# Learned estimates of DFT results (not first-principles results)

[ML-HSE06 on a learned potential's paths] C16H16N2O2S2 [C2/c, #15], S hopping between interstitial positions, ion charge: 2, path: the easiest: activation barrier for hopping = 0.67 eV
[ML-r²SCAN+U on a learned potential's paths] Li2CrP2O7 [P21], Cr migration by the vacancy mechanism, charge: 2, path: the easiest: activation barrier for hopping = 1.73 eV
[ML-r²SCAN+rVV10 on a learned potential's paths] Bi2Te2Se [Cm, #8], Se vacancy migration, ion charge: -2, path: the easiest: activation barrier for hopping = 1.38 eV
[ML-r²SCAN+U on a learned potential's paths] boric oxide [R-3c, #167], B vacancy migration, ion charge: 3, path: the easiest: activation barrier for hopping = 1.69 eV